compound & method & remark & effective work function [eV] \\
\hline
crystalline NbTaN2 gate electrode on HfO2 & ML-r2SCAN & a learned potential made the glass; this method failed a lab check & 4.49 \\
largely disordered Tl3Ti gate electrode on HfO2 & ML-r2SCAN & a learned potential made the glass; this method failed a lab check & 3.69 \\
HfZr on amorphous Al2O3 with 7 O/nm² between them & ML-r2SCAN & a learned potential made the glass; this method failed a lab check & 3.49 \\
Tc3Nb on amorphous Al2O3 & ML-r2SCAN & a learned potential made the glass; this method failed a lab check & 4.11 \\
largely disordered HfNi on amorphous HfSiO4 & ML-r2SCAN & a learned potential made the glass; this method failed a lab check & 3.93 \\
crystalline V3Zr on amorphous Al2O3 with 4.5 O/nm² between them & ML-r2SCAN & a learned potential made the glass; this method failed a lab check & 3.55 \\
Ru3Cr gate electrode on HfSiO4 & ML-r2SCAN & a learned potential made the glass; this method failed a lab check & 4.50 \\
ReTc gate electrode on HfO2 & ML-r2SCAN & a learned potential made the glass; this method failed a lab check & 4.08 \\
crystalline CdIr gate electrode on HfO2 & ML-r2SCAN & a learned potential made the glass; this method failed a lab check & 4.54 \\
Tc3Mo gate electrode on HfSiO4 & ML-r2SCAN & a learned potential made the glass; this method failed a lab check & 4.26 \\
largely disordered PtTl gate electrode on HfO2 & ML-r2SCAN & a learned potential made the glass; this method failed a lab check & 4.41 \\
Pb3Ir gate electrode on HfSiO4, interfacial oxygen 4.5 nm⁻² & ML-r2SCAN & a learned potential made the glass; this method failed a lab check & 4.78 \\
Re3Ru gate electrode on ZrO2 & ML-r2SCAN & a learned potential made the glass; this method failed a lab check & 4.32 \\
crystalline Nb3MoC4 gate electrode on Al2O3, interfacial oxygen 7 nm⁻² & ML-r2SCAN & a learned potential made the glass; this method failed a lab check & 4.77 \\
Lu3Si gate electrode on HfSiO4 & ML-r2SCAN & a learned potential made the glass; this method failed a lab check & 3.68 \\
InHf on amorphous HfO2 & ML-r2SCAN & a learned potential made the glass; this method failed a lab check & 3.66 \\
Bi3Mg on amorphous SiO2 & ML-r2SCAN & a learned potential made the glass; this method failed a lab check & 3.76 \\
Ir3Ag gate electrode on ZrO2 & ML-r2SCAN & a learned potential made the glass; this method failed a lab check & 4.41 \\
Sr3Co gate electrode on Al2O3 & ML-r2SCAN & a learned potential made the glass; this method failed a lab check & 3.25 \\
AlW gate electrode on ZrO2, interfacial oxygen 7 nm⁻² & ML-r2SCAN & a learned potential made the glass; this method failed a lab check & 3.79 \\
OsW gate electrode on Al2O3 & ML-r2SCAN & a learned potential made the glass; this method failed a lab check & 4.28 \\
Cr3Zr gate electrode on ZrO2 & ML-r2SCAN & a learned potential made the glass; this method failed a lab check & 3.82 \\
NiSr gate electrode on ZrO2 & ML-r2SCAN & a learned potential made the glass; this method failed a lab check & 3.57 \\
crystalline WYC2 gate electrode on HfO2 & ML-r2SCAN & a learned potential made the glass; this method failed a lab check & 3.83 \\
Sn3Zr gate electrode on ZrO2 & ML-r2SCAN & a learned potential made the glass; this method failed a lab check & 4.01 \\
crystalline Ru3WN4 gate electrode on Al2O3, interfacial oxygen 2 nm⁻² & ML-r2SCAN & a learned potential made the glass; this method failed a lab check & 4.74 \\
crystalline HfTiC2 gate electrode on Al2O3, interfacial oxygen 7 nm⁻² & ML-r2SCAN & a learned potential made the glass; this method failed a lab check & 4.19 \\
crystalline IrW gate electrode on ZrO2, interfacial oxygen 4.5 nm⁻² & ML-r2SCAN & a learned potential made the glass; this method failed a lab check & 4.72 \\
Pt3Ir gate electrode on SiO2 & ML-r2SCAN & a learned potential made the glass; this method failed a lab check & 5.12 \\
La on amorphous HfSiO4 & ML-r2SCAN & a learned potential made the glass; this method failed a lab check & 3.71 \\
crystalline Ti3VN4 on amorphous ZrO2 & ML-r2SCAN & a learned potential made the glass; this method failed a lab check & 3.71 \\
Tc3Rh gate electrode on HfO2, interfacial oxygen 7 nm⁻² & ML-r2SCAN & a learned potential made the glass; this method failed a lab check & 5.14 \\